Output of a DFT surrogate for known or invented materials.

We ran ML-r²SCAN on Y2Ni4RuGa3 (space group P-4m2, no. 115) and found that its ħω_p is 3.33 eV.
We ran ML-r²SCAN on a-Co86Zr9N5 (remark: a learned potential made the glass; the modulus is about 15% above a fully relaxed glass's) and found that its Young's modulus E is 147 GPa.
When the (100) surface plane of In2TeO6 (indium tellurate) (space group P42/mnm, no. 136) is calculated with ML-r²SCAN, the γ_surf is 1.27 J/m2.
When KBaCaBiP2 (space group Pm, no. 6) is calculated with ML-r²SCAN, the modulus of rigidity (G) is 15.7 GPa.
When BaFe2Cl6 (space group C2, no. 5) is calculated with ML-r2SCAN+U+rVV10, the predicted band gap E_g is 2.96 eV.
When MnNi5Al4 (space group Pmmn, no. 59) is calculated with ML-r²SCAN, the compression modulus is 166 GPa.
We ran ML-HSE on Ca7Ni8Sb7P3 (space group P63mc, no. 186) and found that its predicted band gap E_g is 0.00 eV.
We ran an ML model of a dielectric-dependent hybrid + spin-orbit coupling on the SrSnO3/Ba0.5Pb0.5SnO3 heterojunction, coherently strained to (001)-oriented KNbO3 (remark: this method failed a lab check) and found that its valence band discontinuity ΔE_v (positive if higher in SrSnO3) is -0.82 eV.
When BaRhSi2 (space group Pnma, no. 62) is calculated with ML-r²SCAN, the resistivity ρ at 300 K is 67 micro-ohm cm.
We ran ML-r²SCAN on amorphous SiO2/HfO2 with an oxide layer of 75% Mo and 25% Ga (remark: a learned potential made the glass; this method failed a lab check; the HfO2 is largely crystalline) and found that its ΔVt is -0.110 V.
We ran ML-r2SCAN+rVV10 on the (20-1) surface plane of Se2S5 (space group C2/m, no. 12) and found that its IP is 5.65 eV.
When amorphous Ge51Sn23Si16La10 oxide is calculated with ML-r2SCAN+rVV10 (remark: a learned potential made the glass), the Young's modulus E is 71 GPa.
When Fe2SBr2 (space group I41/amd, no. 141) is calculated with ML-r2SCAN+rVV10, the effective mass of a hole (m*_h) is 7.0 m0.
When the (001) surface of Ir2FeNi (space group Cmmm) is calculated with ML-r²SCAN, the E_vac − E_F is 4.85 eV.
We ran ML-HSE on Zr8Co2C (space group P-3m1, no. 164) and found that its predicted band gap E_g is 0.00 eV.
When a film of Cu(111) on TiSi2(010) (C49 structure) is calculated with ML-r2SCAN+rVV10 (remark: this method failed a lab check), the ideal work of separation (W_sep) is 3.05 J/m2.